ML estimates for possibly hypothetical materials (not calculations)

ML-r²SCAN+rVV10 run on amorphous SiNbOx (Si:Nb = 89:11) (remark: a learned potential made the glass) finished: ρ = 2.43 g/cm3
ML-r²SCAN with HSE06 band edges run on Ca2Al2Ti2O9 (Pbcn), antisite titanium on the calcium sublattice (remark: further charges may be stable) finished: (1+/0) charge transition level above the VBM = 4.63 eV
ML-r²SCAN+U run on BiAgSiO6 (P42nm), at a temperature of 300 K finished: lattice thermal conductivity κ_pure of isotopically pure material = 8.6 W m-1 K-1
ML-GGA-PBEsol run on Er3Ga3Fe5Ni4Ge6 (C2/m) (remark: 4f levels left out) finished: estimated bandgap energy = 0.00 eV
ML-HSE run on Cs3Lu2Cl9 (P63/mmc), (10-11)-oriented surface, from the bulk band edges finished: E_vac − E_VBM = 7.85 eV
ML-r²SCAN run on NbNi7As2 (P-3m1) finished: electron-phonon resistivity at 300 K = 48 μΩ·cm
ML-HSE run on Ca3Y4O9 (R32) (remark: without LO-TO splitting) finished: highest-frequency Γ mode without LO–TO splitting = 655 cm-1
ML-r²SCAN+rVV10 run on GaSe(0001) (P-6m2)/LuPd(111) (Pm-3m) interface (remark: this method failed a lab check) finished: ideal work of separation = 1.23 J/m2
ML-RPBE run on Ag16B3 (P6122), (11-20)-oriented surface finished: surface energy = 0.66 J/m2
ML-r²SCAN run on Sc4Nb6SbS9 (R3), (01-12) surface finished: vacuum work function = 3.81 eV
ML-HSE run on Ag2CdSnSe3S (Cm), Cl on S's site (remark: further charges may be stable) finished: (1+/0) charge transition level above the VBM = 0.83 eV
an ML model of a dielectric-dependent hybrid + spin-orbit coupling run on AgNbO3/LaAlO3 on AgNbO3(001) (remark: this method failed a lab check) finished: Ec(LaAlO3) - Ec(AgNbO3) = 2.38 eV
ML-HSE run on dibarium trisilicate (P21), (10-2)-oriented surface, from the bulk band edges finished: E_vac − E_VBM = 5.82 eV
an ML model of a calculation of effective masses (r²SCAN on HSE06's structure, without spin-orbit coupling) run on SnCaP2 (P-4m2) finished: mean hole effective mass mh* = 0.77 m0
ML-r²SCAN+rVV10 run on Rb2S(110) (Fm-3m)/Bi2O3(10-1) (P21/c) interface (remark: this method failed a lab check) finished: ideal work of separation = 0.63 J/m2
ML-r²SCANh run on Al32As8P23N (C222) finished: formation energy per atom = -0.73 eV/atom